formula & space group & functional & daylight through a 10 nm film [%] \\
\hline
YHf2Ga4 & I4/mmm & ML-r²SCAN & 26.5 \\
Ir2BaGe & P4/mmm & ML-r²SCAN & 29.7 \\
CaSrNi6Pd2Si2 & P6/mmm & ML-r²SCAN & 29.1 \\
Cu$_2$Ta$_4$SbP & P$\bar{6}$m2 & ML-r²SCAN & 22.5 \\
Au$_3$Cu$_2$Ge$_3$ & P$\bar{6}$2m & ML-r²SCAN & 17.8 \\
Sc3SbTe2 & C2/m & ML-r2SCAN+rVV10 & 49.1 \\
Y$_2$RhOAl$_4$ & Cm & ML-r²SCAN & 29.0 \\
Mg$_4$La$_3$Ac$_9$N$_{12}$ & P4/mmm & ML-r²SCAN & 65.6 \\
Mg$_7$CrSi$_2$Os & P$\bar{6}$m2 & ML-r²SCAN & 18.7 \\
ZnAgCa$_6$ & I4/mmm & ML-r²SCAN & 65.5 \\
InAuHfCa & P4mm & ML-r²SCAN & 26.7 \\
Ti2PaZn3 & P4/mmm & ML-r²SCAN & 20.3 \\